Approximate values from a learned model:

NiPd2Au (115) in P4/mmm
functional: ML-r²SCAN
surface energy: 1.41 J m-2

BiCuPdSe3 in P212121
functional: ML-HSE
estimated energy band gap: 0.95 eV

Mn2TlCrTe5 in C2/m, (100) surface
functional: an ML model of the study of adsorption in HSE06 (starting from r2SCAN's structures)
energy of adsorption of OH from the Heyd–Scuseria–Ernzerhof (HSE06) functional: 0.81 eV

amorphous Sn39Ga35Se26 oxide
functional: ML-r²SCAN
remark: a learned potential made the glass
εs: 11.8

AcInO3 in R3c
functional: ML-HSE06, on the structure from r2SCAN+U
ε_inf: 4.17

chalcopyrite AgGaTe2, migration of the silver interstitial, ion charge: 1, path: the easiest
functional: ML-HSE06 on a learned potential's paths
activation barrier for hopping: 0.14 eV

NiSb(10-10)/BaMgF4(010) stack, lattice match 2
functional: ML-r2SCAN+rVV10 with HSE06 band edges
remark: this method failed a lab check
Schottky barrier Φn: 4.23 eV

Co(0001) on top of SnO2(101)
functional: ML-r2SCAN+rVV10
remark: this method failed a lab check
ideal work of separation (W_sep): 2.31 J m-2

RbH2I3O9 in P1, C on O's site
functional: ML-r2SCAN with HSE06 band edges
remark: further charges may be stable
(+/0) thermodynamic transition level above the valence band edge: 2.46 eV

Ca5Sn2As6 in Pbam, carbon replacing arsenic (CAs)
functional: an ML model of the study of a defect (r2SCAN+rVV10, against HSE06's band edges)
remark: further charges may be stable
E_form (mid-gap Fermi level, growth conditions favoring the defect): 2.70 eV

YAu/O-terminated diamond(100) Schottky contact
functional: ML-r²SCAN
interfacial energy σ: -6.10 J m-2

Ba2BP2F in R32
functional: ML-GGA-PBEsol
modulus of rigidity (G): 15.8 GPa

Hf5Tl2Te2 in I4/mmm
functional: ML-r2SCAN+rVV10
modulus of rigidity (G): 31.5 GPa

CuTb2Co3Ir3 (0001) in P-3m1
functional: ML-r²SCAN
electron work function: 3.21 eV

Co2MnAl(110)/Sr2Nb5O9(001) stack
functional: ML-r2SCAN+rVV10
remark: this method failed a lab check
separation work: 1.82 J m-2

La2MoTe4O14 in P-1
functional: ML-r²SCAN
hole effective mass: 4.9 m₀

GeNb2O6 in C2/c, W on Nb's site
functional: an ML model of the study of a defect (r2SCAN, against HSE06's band edges)
remark: further charges may be stable
E_form (mid-gap Fermi level, growth conditions favoring the defect): -0.68 eV

ZnGaAsTe (010) in Pca21
functional: ML-r2SCAN+rVV10
ionisation energy: 5.09 eV

TlBiS2(10-14)/KCl(110) heterointerface
functional: ML-r2SCAN+rVV10 with HSE06 band edges
valence-band offset (TlBiS2 minus KCl): 3.15 eV

SrGe2P2 in P42mc, oxygen replacing phosphorus (OP)
functional: ML-r2SCAN with HSE06 band edges
remark: further charges may be stable
(+/0) thermodynamic transition level above the valence band edge: 0.74 eV

Na4Sr3Sc4MnF24 in P-1
functional: ML-r²SCAN
electron effective mass: 18.7 m₀

Sb(0001) on top of SrMoO4(001)
functional: ML-r2SCAN+rVV10 with HSE06 band edges
Schottky barrier Φn: 1.29 eV

Tc2CuAs5 in P4/mmm, (112) surface
functional: an ML model of the study of adsorption in HSE06+D4 (starting from r2SCAN+rVV10's structures)
adsorption energy of hydrogen from HSE06 with the D4 dispersion correction: -0.33 eV

ordered HfPtAuIn0.5Al0.5 in P-4m2
functional: ML-r²SCAN
formation energy from the elements: -0.76 eV per atom